POCl (space group P2<sub>1</sub>/m)
functional: ML-r2SCAN+rVV10 shifted to the HSE06 gap
birefringence at 589 nm: 0.32

GaSc(BO<sub>3</sub>)<sub>2</sub> (space group R-3)
functional: ML-r2SCAN shifted to the HSE06 gap
birefringence at 589 nm: 0.070

TbCrO<sub>4</sub>Cl (space group Pmn2<sub>1</sub>)
functional: ML-r2SCAN shifted to the HSE06 gap
birefringence at 589 nm: 0.121

Ba<sub>2</sub>MoO<sub>5</sub> (space group Pnma)
functional: ML-r2SCAN shifted to the HSE06 gap
birefringence at 589 nm: 0.054

KSb<sub>2</sub>F<sub>11</sub> (space group Fmm2)
functional: ML-r2SCAN shifted to the HSE06 gap
birefringence at 589 nm: 0.0079

LaY(PO<sub>4</sub>)<sub>2</sub> (space group C2/m)
functional: ML-r2SCAN+U shifted to the HSE06 gap
birefringence at 589 nm: 0.053

C<sub>6</sub>H<sub>6</sub>Cl<sub>2</sub>FeN<sub>2</sub>Pt<sub>2</sub> (space group C2/c)
functional: ML-r2SCAN+rVV10 shifted to the HSE06 gap
birefringence at 589 nm: 0.41

C<sub>19</sub>H<sub>16</sub>F<sub>4</sub>O (space group P-1)
functional: ML-r2SCAN+rVV10 shifted to the HSE06 gap
birefringence at 589 nm: 0.43

Sr<sub>2</sub>BeSbAs (space group Cmc2<sub>1</sub>)
functional: ML-r2SCAN+rVV10 shifted to the HSE06 gap
birefringence at 589 nm: 0.37

C7H6ClPO4S (space group Pm)
functional: ML-r2SCAN+rVV10 shifted to the HSE06 gap
birefringence at 589 nm: 0.29

LiAgHg<sub>2</sub>Cl<sub>6</sub> (space group R-3)
functional: ML-r2SCAN+rVV10 shifted to the HSE06 gap
birefringence at 589 nm: 0.077

C13H10Pd3ClO2 (space group P-1)
functional: ML-r2SCAN+rVV10 shifted to the HSE06 gap
birefringence at 589 nm: 0.78

C<sub>13</sub>H<sub>11</sub>F<sub>6</sub>O<sub>4</sub>P (space group P-1)
functional: ML-r2SCAN+rVV10 shifted to the HSE06 gap
birefringence at 589 nm: 0.32

stannous selenide (space group Pnma)
functional: ML-r2SCAN+rVV10 shifted to the HSE06 gap
birefringence at 589 nm: 0.71

germanium(II) iodide (space group P-3m1)
functional: ML-r2SCAN+rVV10 shifted to the HSE06 gap
birefringence at 589 nm: 0.210

CaZr<sub>2</sub>SnO<sub>6</sub> (space group Amm2)
functional: ML-r2SCAN shifted to the HSE06 gap
birefringence at 589 nm: 0.068